# Estimates from a network trained on simulations for possibly hypothetical materials (not calculations)

RbAl4S7 (Pmn21), at 300 K
functional: ML-r²SCAN
κ_lat: 1.0 W/(m·K)

cubic platinum pernitride (Pa-3), 300 K
functional: ML-r²SCAN
κ_lat: 185 W/(m·K)

half-Heusler ErPdBi, 300 K
functional: ML-r²SCAN
κ_lat: 7 W/(m·K)

hexagonal FeInO₂ (P6₃/mmc), 300 K
functional: ML-r²SCAN
κ_lat: 11 W/(m·K)

rhombohedral MnTi₃O₈ (R-3m), 300 K
functional: ML-r²SCAN
κ_lat: 11 W/(m·K)

tetragonal MgAl₂I₈ (I-42d), 300 K
functional: ML-r²SCAN+rVV10
κ_lat: 0.4 W/(m·K)

cubic K₂NaBiF₆ (Fm-3m), 300 K
functional: ML-r²SCAN
κ_lat: 0.9 W/(m·K)

trigonal BaMg₂F₆ (P-31m), 300 K
functional: ML-r²SCAN
κ_lat: 3.3 W/(m·K)

MgV2As2Cl4O5 (P1), at 300 K
functional: ML-r²SCAN+U
κ_lat: 1.8 W/(m·K)

cubic ZnCdSe₂ (P2₁3), 300 K
functional: ML-r²SCAN+rVV10
κ_lat: 3.4 W/(m·K)

hexagonal La₃MgAlS₇ (P6₃), 300 K
functional: ML-r²SCAN+rVV10
κ_lat: 2.3 W/(m·K)

monoclinic HfV₂Se₄ (Cm), 300 K
functional: ML-r²SCAN
κ_lat: 6 W/(m·K)

rhombohedral Cu₂Ca(SH)₆ (R-3), 300 K
functional: ML-r²SCAN
κ_lat: 1.3 W/(m·K)

tetragonal TmBi₂O₄I (P4/mmm), 300 K
functional: ML-r²SCAN
κ_lat: 5 W/(m·K)

monoclinic ZnFe(NbO₄)₂ (P2₁/m), 300 K
functional: ML-r²SCAN+U
κ_lat: 3.2 W/(m·K)

orthorhombic MnGa₂MoO₈ (P2₁2₁2₁), 300 K
functional: ML-r²SCAN+U
κ_lat: 5 W/(m·K)

Co2V2O7 (C2/c), at 300 K
functional: ML-r²SCAN+U
κ_lat: 3.4 W/(m·K)

tetragonal lithium tetrafluoroaluminate (I4₁/a), 300 K
functional: ML-r²SCAN
κ_lat: 5 W/(m·K)

Cu2InGaSe2S2 (C2), at 300 K
functional: ML-r²SCAN
κ_lat: 6 W/(m·K)

Mg7Si4O15 (P-43m), at 300 K
functional: ML-r²SCAN
κ_lat: 8 W/(m·K)

orthorhombic LiCuAsO₄ (Imma), 300 K
functional: ML-r²SCAN
κ_lat: 7 W/(m·K)

tetragonal Sr₂MnTiO₆ (P4/mmm), 300 K
functional: ML-r²SCAN+U
κ_lat: 7 W/(m·K)

triclinic CaNb₄Fe₆Bi₂Sb₄ (P-1), 300 K
functional: ML-r²SCAN
κ_lat: 4 W/(m·K)

orthorhombic KCaPO₄ (Cmce), 300 K
functional: ML-r²SCAN
κ_lat: 2.3 W/(m·K)